At the ML-r2SCAN level, Sr3Mo7Pd2 (R-3m) shows an rms Fermi velocity ⟨v_F²⟩^(1/2) of 3.40 ×10⁵ m/s.
At the ML-r2SCAN level, Ba2IrPt17 (R-3m) shows an rms Fermi velocity ⟨v_F²⟩^(1/2) of 2.92 ×10⁵ m/s.
At the ML-r2SCAN level, Cu$_{4}$Np (Cmcm) shows an rms Fermi velocity ⟨v_F²⟩^(1/2) of 3.26 ×10⁵ m/s.
According to ML-r2SCAN+rVV10, Pt$_{6}$Co$_{3}$La$_{4}$S$_{21}$ (C2/m) has an rms Fermi velocity ⟨v_F²⟩^(1/2) of 1.74 ×10⁵ m/s.
According to ML-r2SCAN, Mn3BiS (Pnma) has an rms Fermi velocity ⟨v_F²⟩^(1/2) of 2.67 ×10⁵ m/s.
At the ML-r2SCAN level, Ra3Sr3Al4Ga4Ge8 (P4mm) shows an rms Fermi velocity ⟨v_F²⟩^(1/2) of 6.08 ×10⁵ m/s.
At the ML-r2SCAN level, Mn$_{3}$V$_{3}$Ta$_{6}$C$_{2}$ (Imm2) shows an rms Fermi velocity ⟨v_F²⟩^(1/2) of 1.85 ×10⁵ m/s.
At the ML-r2SCAN level, SnPt$_{2}$Tb$_{2}$ (Amm2) shows an rms Fermi velocity ⟨v_F²⟩^(1/2) of 5.54 ×10⁵ m/s.
According to ML-r2SCAN, Pd$_{3}$SrGe$_{2}$ (C2/m) has an rms Fermi velocity ⟨v_F²⟩^(1/2) of 4.06 ×10⁵ m/s.
At the ML-r2SCAN level, CoSnP$_{6}$ (C2/m) shows an rms Fermi velocity ⟨v_F²⟩^(1/2) of 3.69 ×10⁵ m/s.
According to ML-r2SCAN, BiZn$_{2}$In$_{8}$ (C2/m) has an rms Fermi velocity ⟨v_F²⟩^(1/2) of 10.0 ×10⁵ m/s.
At the ML-r2SCAN level, CaRh3As2 (P6/mmm) shows an rms Fermi velocity ⟨v_F²⟩^(1/2) of 5.81 ×10⁵ m/s.
At the ML-r2SCAN level, LaRhGe (Pnma) shows an rms Fermi velocity ⟨v_F²⟩^(1/2) of 3.22 ×10⁵ m/s.
According to ML-r2SCAN, Mg$_{3}$Ga$_{5}$GeAu$_{3}$ (P3) has an rms Fermi velocity ⟨v_F²⟩^(1/2) of 8.5 ×10⁵ m/s.
At the ML-r2SCAN level, ordered Mg$_{0.5}$Zn$_{0.5}$HfRh$_{2}$ (R$\bar{3}$m) shows an rms Fermi velocity ⟨v_F²⟩^(1/2) of 5.89 ×10⁵ m/s.
According to ML-r2SCAN, La$_{9}$Sc$_{2}$Cu$_{6}$Sb$_{2}$Rh$_{31}$ (F$\bar{4}$3m) has an rms Fermi velocity ⟨v_F²⟩^(1/2) of 2.44 ×10⁵ m/s.
According to ML-r2SCAN, Sr6Zn2CuAg10 (Cm) has an rms Fermi velocity ⟨v_F²⟩^(1/2) of 5.72 ×10⁵ m/s.
According to ML-r2SCAN, NbScC2 (R-3m) has an rms Fermi velocity ⟨v_F²⟩^(1/2) of 6.45 ×10⁵ m/s.
According to ML-r2SCAN, Al$_{5}$SbSe$_{5}$ (C2/m) has an rms Fermi velocity ⟨v_F²⟩^(1/2) of 6.07 ×10⁵ m/s.
According to ML-r2SCAN, CuSiO (P2221) has an rms Fermi velocity ⟨v_F²⟩^(1/2) of 4.69 ×10⁵ m/s.
At the ML-r2SCAN level, SnTaPd$_{6}$Ba$_{2}$ (C2/m) shows an rms Fermi velocity ⟨v_F²⟩^(1/2) of 3.35 ×10⁵ m/s.
At the ML-r2SCAN+rVV10 level, Sr4SnSbO (Cmcm) shows an rms Fermi velocity ⟨v_F²⟩^(1/2) of 3.11 ×10⁵ m/s.
According to ML-r2SCAN, IrRhYGe$_{2}$ (P4/nmm) has an rms Fermi velocity ⟨v_F²⟩^(1/2) of 5.07 ×10⁵ m/s.
At the ML-r2SCAN level, Mg2Ni3Sn2 (R-3m) shows an rms Fermi velocity ⟨v_F²⟩^(1/2) of 6.38 ×10⁵ m/s.